Please note that all values here are machine-learned estimates of the indicated method's results, not actual calculations or measurements. Some random noise has been added.

What does ML-estimated HSE06 give for the complex binding energy (energy cost of separating the pair) for neutral pair from neutral constituents of a pair made of Bi replacing O and an interstitial Hf atom (Bi_O–Hf_i) in magnesium oxide (Fm-3m, cubic)? 6.8 eV.
For the E_bind (neutral defects, energy cost of separating the pair) for a defect pair of a Bi atom occupying an O lattice site and interstitial Mn (Bi_O–Mn_i) in C-type Sc2O3, the ML-estimated HSE06 value is 3.0 eV.
Turning to Mn on Zn's site next to Sb on Ga's site in InGaZnO4 (P2/m, an ordered alloy), the ML-estimated HSE06 binding energy E<sub>b</sub> for neutral defects (> 0 is attractive) amounts to about 0.4 eV.
Q: What is the ML-estimated HSE06 association energy for neutral pair from neutral constituents (> 0 is attractive) for the Co_i–Na_Hf complex in HfSiO4 (I4_1/amd, #141)? A: 8.5 eV.
In the case of a vacancy of Se next to interstitial Fe in zinc-blende ZnSe (F-43m), the binding energy (positive if they attract) (between neutral defects) from ML-estimated HSE06 is 2.12 eV.
Result for the Mo monovacancy next to one copper atom in place of a host Mo atom in monolayer MoSe$_{2}$ (remark: all defects neutral), ML-estimated HSE06 level, pairwise binding energy: 1.5 eV.
Within ML-estimated HSE06, the binding energy for neutral pair from neutral constituents (positive = bound) for a vacancy of O next to S on O's site in α-Al2O3 (R-3c) comes to -0.09 eV.
ML-estimated HSE06 puts the pair binding energy for a single ruthenium atom replacing Te in the first coordination shell of an extra nitrogen atom on the monolayer in monolayer MoTe$_{2}$ (remark: all defects neutral) at about 2.28 eV.
Modelling substitutional C on the Mg site adjacent to an O vacancy in B1 magnesium oxide with ML-estimated HSE06, one finds that the E_bind (> 0 is attractive) for neutral defects is about 2.38 eV.
For a system consisting of a defect pair in monolayer MoTe$_{2}$ with an added zinc atom on top of the layer next to a single nitrogen atom replacing Mo, the ML-estimated HSE06 defect-pair binding energy (all species neutral, positive for attraction) is 3.8 eV.
As for a defect pair of a scandium vacancy defect and the lithium interstitial in cubic O₃Sc₂, the binding energy of the complex (neutral pair from neutral constituents, energy cost of separating the pair) with ML-estimated HSE06 comes out at 6.25 eV.
The ML-estimated HSE06 value of the neutral-pair binding energy for a complex of a single vanadium adatom and one zirconium atom adsorbed on the sheet at nearest-neighbour separation in monolayer MoS$_{2}$ is 2.9 eV.
The predicted pair binding energy (positive if bound) for neutral pair from neutral constituents for F on As's site next to Ti on In's site in CuAu-I ordered InGaAs2 (P-4m2, an ordered alloy), using ML-estimated HSE06, is 0.69 eV.
In ML-estimated HSE06, the E<sub>bind</sub> for neutral pair from neutral constituents (energy cost of separating the pair) associated with Cl on S's site next to Si on S's site in zinc-blende ZnS (F-43m) is 2.7 eV.
